# Surrogate-model predictions for known or invented materials (not first-principles results)

Task: estimate the ML model of a dielectric-dependent hybrid+SOC result for the lanthanum scandate–CaHf0.25Zr0.75O3 heterointerface, pseudomorphic on LaInO3(001) (remark: this method failed a lab check).
Answer: conduction band offset of CaZr0.75Hf0.25O3 with respect to LaScO3 -0.50 eV

Q: What does ML-r2SCAN+rVV10 give for Rb2NaTlBr4 (#10)?
A: The estimated band gap is 3.81 eV.

Q: What does ML-r2SCAN+rVV10 give for Fe4GeSe6 (#14)?
A: The estimated band gap is 0.25 eV.

Q: What does ML-r²SCAN give for amorphous 68.4WO3–15.1Nb2O5–12.5Bi2O3–3.9Ta2O5 (mol%) (remark: a learned potential made the glass)?
A: The low-frequency dielectric constant is 15.1.

Task: estimate the ML-r2SCAN+rVV10 result for the La2BeC2 (110) surface (#139).
Answer: vacuum work function 2.71 eV

Q: What does ML-r2SCAN with HSE06 band edges give for the point defect P(Al) in Ba2AlSiP (#11) (growth conditions most conducive to defect formation) (remark: further charges may be stable)?
A: The ΔHf (EF = E_VBM + Eg/2) is 1.04 eV.

Task: estimate the ML-HSE result for Cl on O's site in Ga2Ti4O9 (C2/c) (remark: further charges may be stable).
Answer: (+/0) CTL above the VBM 1.33 eV

Q: What does ML-r2SCAN+rVV10 give for SrLaAgS3 (#63) (remark: without LO-TO splitting)?
A: The highest Γ-point phonon frequency is 271 cm⁻¹.